Estimates for ideal, clean interfaces

Formula & Method & Remark & Work of separation [J/m²] \\
\hline
tetragonal BAsO$_4$ (100)/cubic KCl (100) & ML-estimated r²SCAN+rVV10 & - & 0.2 \\
P4/mmm FePt(101) on Fd-3m LuIr2(111) & ML-estimated r²SCAN+rVV10 & - & 4.17 \\
orthorhombic Ni$_3$B (001)/CaCu5-type ThIr$_5$ (10$\bar{1}$0) & ML-estimated r²SCAN+rVV10 & - & 4.61 \\
rhombohedral B$_6$P (10$\bar{1}$1)/cubic LaP (100) & ML-estimated r²SCAN+rVV10 & - & 1.59 \\
orthorhombic ZrGe$_2$ (010)/CaCu5-type ThIr$_5$ (0001) & ML-estimated r²SCAN+rVV10 & - & 4.58 \\
Fm-3m PtIn2(111) on Fm-3m Ir(111) & ML-estimated r²SCAN+rVV10 & - & 3.07 \\
tetragonal CuAlSe$_2$ (101)/rhombohedral CdCl$_2$ (0001) & ML-estimated r²SCAN+rVV10 & - & 0.16 \\
cubic NbC (100)/cubic BaF$_2$ (110) & ML-estimated r²SCAN+rVV10 & this method failed a lab check: work of separation & 0.65 \\
tetragonal CuAl$_2$ (211)/hexagonal Cd (10$\bar{1}$1) & ML-estimated r²SCAN+rVV10 & - & 1.7 \\
Re (0001) coating on TiO$_2$ (100) (rutile structure) & ML-estimated r²SCAN+rVV10 & this method failed a lab check: a work of adhesion's change between two substrates & 1.37 \\
hexagonal V$_2$AlC (0001)/tetragonal SnO$_2$ (101) & ML-estimated r²SCAN+rVV10 & this method failed a lab check: work of separation & 4.75 \\
I4/mmm WSi2(001) on Pm-3m MgAu(111) & ML-estimated r²SCAN+rVV10 & - & 2.3 \\
I4/mcm Zr2Ni(110) on Pnma ThSe2(100) & ML-estimated r²SCAN+rVV10 & this method failed a lab check: work of separation & 2.14 \\
hexagonal CrSi$_2$ (10$\bar{1}$0)/cubic ScPdSb (110) & ML-estimated r²SCAN+rVV10 & - & 2.97 \\
MAX-phase Ti$_2$AlN (0001)/cubic TiN (100) & ML-estimated r²SCAN+rVV10 & - & 3.23 \\
orthorhombic BaAg$_2$ (011)/cubic TiC (100) & ML-estimated r²SCAN+rVV10 & - & 1.3 \\
tetragonal ZnF$_2$ (110)/orthorhombic Ag$_2$GeS$_3$ (110) & ML-estimated r²SCAN+rVV10 & - & 0.63 \\
Pnma BiCuS2(001) on R-3 Ba2BiSbO6(01-12) & ML-estimated r²SCAN+rVV10 & - & 0.85 \\
rhombohedral RbErO$_2$ (10$\bar{1}$4)/cubic CuI (110) & ML-estimated r²SCAN+rVV10 & - & 0.45 \\
cubic ZrO$_2$ (111)/orthorhombic Y$_3$TaO$_7$ (110) & ML-estimated r²SCAN+rVV10 & - & 3.27 \\
hexagonal NbN (10$\bar{1}$1)/WC-type MoP (0001) & ML-estimated r²SCAN+rVV10 & - & 4.89 \\
Heusler Co$_2$MnSn (110)/tetragonal Cu$_2$CdSiTe$_4$ (001) & ML-estimated r²SCAN+rVV10 & this method failed a lab check: work of separation & 1.23 \\
hexagonal Ti$_2$InN (0001)/rhombohedral KLaO$_2$ (0001) & ML-estimated r²SCAN+rVV10 & this method failed a lab check: work of separation & 0.49 \\
tetragonal ZrH$_2$ (101)/hexagonal Ti (10$\bar{1}$1) & ML-estimated r²SCAN+rVV10 & - & 3.21 \\
hexagonal VB$_2$ (10$\bar{1}$1)/spinel Co$_3$O$_4$ (110) & ML-estimated r²SCAN+rVV10 & this method failed a lab check: work of separation & 2.62 \\
hexagonal WC (10$\bar{1}$0)/cubic CoCr$_2$O$_4$ (100) & ML-estimated r²SCAN+rVV10 & this method failed a lab check: work of separation & 1.98 \\
tetragonal MnIr (110)/orthorhombic perovskite NaMgF$_3$ (101) & ML-estimated r²SCAN+rVV10 & this method failed a lab check: work of separation & 0.85 \\
C2/c Cu6Sn5(100) on Fm-3m Co2MnGe(110) & ML-estimated r²SCAN+rVV10 & - & 2.58 \\
monoclinic CuAl (001)/orthorhombic SrNbO$_3$ (100) & ML-estimated r²SCAN+rVV10 & - & 1.97 \\
MAX-phase V$_2$GaC (0001)/tetragonal CuBSe$_2$ (110) & ML-estimated r²SCAN+rVV10 & this method failed a lab check: work of separation & 2.77 \\
cubic La (111)/CsCl-type NdCd (110) & ML-estimated r²SCAN+rVV10 & - & 1.85 \\
orthorhombic Pd$_2$B (010)/cubic ZnS (110) & ML-estimated r²SCAN+rVV10 & this method failed a lab check: work of separation & 1.07 \\